Approximate values: calculated results with some random noise added.

The approximate r2SCAN meta-GGA result for the migration barrier (along [0 0 1]) of Pd_i migration in rutile GeO2 (q = 0) is about 0.04 eV.
The predicted migration barrier (within the (0 0 1) plane) for Pt migration by the interstitial mechanism in La2O3 (P-3m1, hexagonal, charge +2), using approximate r2SCAN meta-GGA, is about 1.61 eV.
Modelling Mn_i migration in hexagonal La2O3 (q = +2, unpaired electrons: 5) (remark: The lowest form's or the saddle's largest moves, in the smaller cell and then in HSE06, add up to over 0.8 Å, so HSE06's value is less sure) with approximate r2SCAN meta-GGA, one finds that the migration barrier (within the (0 0 1) plane) is about 0.46 eV.
Property: migration barrier (in all three dimensions); system: Au_i migration in tetragonal SrTiO3 (q = +1); approximate r2SCAN meta-GGA value: 2.0 eV.
For the migration barrier (in all three dimensions) for Mg_i migration in ordered zinc-blende SiGe (q = +2), the approximate r2SCAN meta-GGA value is 0.79 eV.
According to approximate r2SCAN meta-GGA, the migration barrier (in all three dimensions) for Pd_i migration in rhombohedral LaAlO3 (q = 0) equals 0.77 eV.
The migration barrier (in all three dimensions) obtained with approximate HSE06 hybrid DFT for Cr_i migration in anatase TiO2 (q = +3, unpaired electrons: 3) is about 1.09 eV.
For Ti_i migration in ZnTe (q = +1, unpaired electrons: 3), the migration barrier (in all three dimensions) at the approximate r2SCAN meta-GGA level of theory is 1.4 eV.
Approximate HSE06 hybrid DFT puts the migration barrier (in all three dimensions) for Mn migration by the interstitial mechanism in LiTaO3 (R3c, rhombohedral, charge +2, unpaired electrons: 5) at about 2.50 eV.
System: Li_i migration in ZnO (q = +1); functional: approximate HSE06 hybrid DFT; migration barrier (along [0 0 1]): 0.6 eV.
Method: approximate HSE06 hybrid DFT; property: migration barrier (along [0 0 1]); structure: As_i migration in α-quartz SiO2 (q = +1, unpaired electrons: 2) (remark: The lowest form's or the saddle's largest moves, in the smaller cell and then in HSE06, add up to over 0.8 Å, so HSE06's value is less sure); value: 0.47 eV.
What does approximate r2SCAN meta-GGA give for the migration barrier (along [0 0 1]) of F_i migration in rutile TiO2 (q = -1) (remark: In r2SCAN a form with the displaced host atom further from the guest, or the host further rearranged, lies up to 0.2 eV below the lowest compact form)? about 0.4 eV.
Within the approximate HSE06 hybrid DFT approximation, the migration barrier (along [0 0 1]) for Co migration by the interstitial mechanism in ZrSiO4 (I41/amd, zircon-type, charge +3) (remark: At the highest saddle the closed shell isn't the lowest electronic state; If the spin changes on the way, to 4 unpaired electrons, the barrier in r2SCAN could be as low as 1.07 eV; If the spin changes on the way, to 4 unpaired electrons, the barrier in HSE06 could be as low as 0.86 eV; If the spin changes on the way, to 2 unpaired electrons, the barrier in r2SCAN in the smaller cell could be as low as 1.23 eV) takes the value 2.2 eV.
At the approximate HSE06 hybrid DFT level, the migration barrier (in all three dimensions) for Au_i migration in GaP (q = -1) is 0.82 eV.
With approximate r2SCAN meta-GGA, the migration barrier (in all three dimensions) for the P–vacancy pair moving on the As sublattice in AlAs (q = -1) is 2.44 eV.
Applied to Br_i migration in cuprite Cu2O (q = +1) (remark: The lowest form's or the saddle's largest moves, in the smaller cell and then in HSE06, add up to over 0.8 Å, so HSE06's value is less sure; At the lowest form the closed shell isn't the lowest electronic state; In r2SCAN, at the lowest form, the triplet lies only +0.01 eV from the closed shell before it relaxes, and no path was calculated in it), approximate r2SCAN meta-GGA gives the migration barrier (in all three dimensions) as 0.01 eV.
